{"formula": "Fr3Ir2I9", "sg": "P63/mmc", "xc": "ML-r2SCAN+U+rVV10", "hole mass [m_e]": 2.55}
{"formula": "bilayer AlHfTe3", "xc": "ML-r2SCAN+rVV10", "remark": "this method failed a lab check", "work of separation [J/m²]": 0.274}
{"formula": "Ca15SnRuO18", "sg": "Im-3m", "xc": "ML-r2SCAN meta-GGA", "electronic permittivity by r2SCAN": 3.94}
{"formula": "Gd2LuTi2AuO9", "sg": "Pca21", "xc": "ML-r2SCAN meta-GGA", "electronic permittivity": 5.49}
{"formula": "Sc2MnRh4SiB2", "sg": "P4/mbm", "xc": "ML-r2SCAN meta-GGA", "formation energy [eV per atom]": -0.89}
{"formula": "Mg2Co3O8", "sg": "C2/m", "xc": "ML-r2SCAN+U", "remark": "without LO-TO splitting", "highest zone-center phonon [cm⁻¹]": 697}
{"formula": "BaO-ended cubic perovskite-type barium zirconate (001)/zinc(0001) interface", "xc": "ML-r2SCAN+rVV10 with HSE06 band edges", "electron barrier [eV]": 1.56}
{"formula": "amorphous Ge91Y9 oxide", "xc": "ML-r2SCAN+rVV10", "remark": "a learned potential made the glass", "formation energy [eV/atom]": -1.87}
{"formula": "Ca2AuSb", "sg": "Fm-3m", "case": "Sn atom occupying a Sb lattice site (Sn(Sb)), in the growth that favours it most", "xc": "ML-r2SCAN+rVV10 with HSE06 band edges", "remark": "further charges may be stable", "formation energy with Fermi level in mid gap [eV]": 0.03}
{"formula": "lanthanum oxysulfide (0001)/indium monosulfide (010) heterointerface", "xc": "ML-r2SCAN+rVV10 with HSE06 band edges", "valence offset (film less substrate) [eV]": -0.78}
{"formula": "Ti0.8Zn0.2O1.8/1L tungsten diselenide interface", "xc": "ML-r2SCAN with hybrid band edges", "remark": "a learned potential made the glass; this method failed a lab check", "electron barrier [eV]": -0.05}
{"formula": "KMn4Se3 (11-20)", "sg": "P-3m1", "xc": "ML-r2SCAN meta-GGA", "work function [eV]": 3.66}
{"formula": "Ba3Ca6Mg4Zr3Pd8 (001)", "sg": "P4/mmm", "xc": "ML-r2SCAN meta-GGA", "work function [eV]": 2.24}
{"formula": "V2UNpO6", "sg": "P-1", "xc": "ML-HSE06 hybrid DFT", "predicted band gap [eV]": 1.55}
{"formula": "Sc4AsTe2Se (001)", "sg": "P2/m", "xc": "ML-RPBE", "adsorption energy of OH by RPBE [eV]": -1.60}
{"formula": "a-Hf₀.₄₉Si₀.₂₉La₀.₂₂O₁.₃₇N₀.₃₄", "xc": "ML-r2SCAN+rVV10", "remark": "a learned potential made the glass", "Young's modulus [GPa]": 114}